Estimated by a model fitted to DFT

estimated r2SCAN+rVV10 run on Zn(0001) coating on tetragonal zirconia-type ZrO2(101) (remark: this method failed a lab check: a work of adhesion's change between two substrates) finished: work of separation = 0.5 J/m²
estimated r2SCAN+rVV10 run on RbAlF4(001) [P4/mbm]/C(100) [Fd-3m] finished: work of separation = 0.21 J/m²
estimated r2SCAN+rVV10 run on CuAu(110) [P4/mmm]/ThNi2(10-11) [P6/mmm] finished: work of separation = 3.1 J/m²
estimated r2SCAN+rVV10 run on ThNi2(0001) [P6/mmm]/TiSi2(001) [Cmcm] finished: work of separation = 4.42 J/m²
estimated r2SCAN+rVV10 run on Rh(111) coating on corundum-type Al2O3(01−12) (remark: this method failed a lab check: a work of adhesion's change between two substrates) finished: work of separation = 1.58 J/m²
estimated r2SCAN+rVV10 run on Bi2O2S(110) [Pnnm]/BiCuS2(001) [Pnma] finished: work of separation = 0.53 J/m²
estimated r2SCAN+rVV10 run on Ga(001) [Cmce]/TaB(001) [Cmcm] finished: work of separation = 3.05 J/m²
estimated r2SCAN+rVV10 run on P4/mmm NbRu(101) on Pbcn Mo2C(101) finished: work of separation = 4.8 J/m²
estimated r2SCAN+rVV10 run on ZnAl2S4(110) [Fd-3m]/Sr2SnS4(010) [Ama2] finished: work of separation = 0.65 J/m²
estimated r2SCAN+rVV10 run on Ag(100) [Fm-3m]/KDyS2(10-14) [R-3m] (remark: this method failed a lab check: work of separation) finished: work of separation = 0.84 J/m²
estimated r2SCAN+rVV10 run on Pm-3m VRh3(110) on Fd-3m C(110) (remark: this method failed a lab check: work of separation) finished: work of separation = 4.72 J/m²
estimated r2SCAN+rVV10 run on ScB2(0001) [P6/mmm]/MgPSe3(0001) [R-3] (remark: this method failed a lab check: work of separation) finished: work of separation = 2.66 J/m²
estimated r2SCAN+rVV10 run on MoS2(0001) [R3m]/Rb2S(111) [Fm-3m] finished: work of separation = 0.26 J/m²
estimated r2SCAN+rVV10 run on P6/mmm VB2(10-12) on P63/mmc Ti2AlN(0001) finished: work of separation = 5.19 J/m²
estimated r2SCAN+rVV10 run on CrO2(101) [P42/mnm]/InVO4(010) [Cmcm] (remark: this method failed a lab check: work of separation) finished: work of separation = 1.35 J/m²
estimated r2SCAN+rVV10 run on Fd-3m LaRh2(111) on Fm-3m Pt(100) finished: work of separation = 3.94 J/m²
estimated r2SCAN+rVV10 run on PdCoO2(01-15) [R-3m]/V3Si(110) [Pm-3n] finished: work of separation = 4.98 J/m²
estimated r2SCAN+rVV10 run on TiSi2(001) [Fddd]/IrO2(110) [P42/mnm] finished: work of separation = 3.68 J/m²
estimated r2SCAN+rVV10 run on TiSi2(021) [Cmcm]/Ga2AsP(112) [P-4m2] [zincblende (110)] (remark: this method failed a lab check: work of separation) finished: work of separation = 1.42 J/m²
estimated r2SCAN+rVV10 run on Fd-3m PrMg2(100) on I-4 ZnGa2Te4(100) (remark: this method failed a lab check: work of separation) finished: work of separation = 1.86 J/m²
estimated r2SCAN+rVV10 run on Mo2N(001) [I41/amd]/YPt3(111) [Pm-3m] finished: work of separation = 3.21 J/m²
estimated r2SCAN+rVV10 run on ScSe(100) [Fm-3m]/B6O(0001) [R-3m] (remark: this method failed a lab check: work of separation) finished: work of separation = 2.21 J/m²
estimated r2SCAN+rVV10 run on Ni(100) [Fm-3m]/ScGe2(021) [Cmcm] finished: work of separation = 3.4 J/m²
estimated r2SCAN+rVV10 run on Co2MnSn(110) [Fm-3m]/Fe(100) [Im-3m] finished: work of separation = 4.11 J/m²